A fitted model's guesses for real and hypothetical materials (not simulated directly).

a-TiO<sub>2</sub>–ZrO<sub>2</sub>–SiO<sub>2</sub> (64 mol% TiO<sub>2</sub>, 24 mol% ZrO<sub>2</sub>, 12 mol% SiO<sub>2</sub>) by ML-r2SCAN with HSE06's shift (remark: a learned potential made the glass; this method failed a lab check) => predicted Tauc gap energy E<sub>T</sub> 4.18 eV